amorphous GeAsSe (atomic ratio Ge:As:Se = 12:42:46)
functional: ML-r²SCAN+D3
remark: a learned potential made the glass
predicted band gap excluding tail states: 1.6 eV

MgB4(100) (Pnma)/ZnPdF6(0001) (R-3)
functional: ML-r²SCAN+rVV10
remark: this method failed a lab check
ideal work of separation: 3.9 J/m²

Ba5CaSe2S4 [P-4m2], at 300 K
functional: ML-r²SCAN+rVV10
isotopically pure κ_ph: 4 W m⁻¹ K⁻¹

Ti3As4Au3 [#72]
functional: ML-r²SCAN
predicted band gap: 0.0 eV

Ca7Fe28Ge2MoPt14 [#136]
functional: ML-r²SCAN
predicted band gap: 0.0 eV

amorphous SiO2/Ag3W interface
functional: ML-r²SCAN
remark: a learned potential made the glass; this method failed a lab check
gate electrode EWF: 4.0 eV

In0.5Al0.1875Ga0.3125As/InxAl1−xAs (x = 0.6875) interface, coherently strained to (001)-oriented AlAs
functional: ML-HSE06 + spin-orbit coupling
remark: this method failed a lab check
CBM of the second layer relative to the first layer: 0.1 eV

NaI(100) (Fm-3m)/HfN(100) (Fm-3m)
functional: ML-r²SCAN+rVV10
remark: this method failed a lab check
ideal work of separation: 0.5 J/m²

PbNb2O6 [Amm2]
functional: ML-HSE06
predicted band gap: 3.4 eV

amorphous Al2O3/crystalline Ti3Ta interface
functional: ML-r²SCAN
remark: a learned potential made the glass
ideal work of separation with unrelaxed surfaces: 4.2 J/m²

IrFeSrAs2 [#119], (001) face
functional: ML-r²SCAN
E_surf: 0.7 J/m²

Fe3CrNa5O9 [#2]
functional: ML-r²SCAN
E_f: -1.9 eV per atom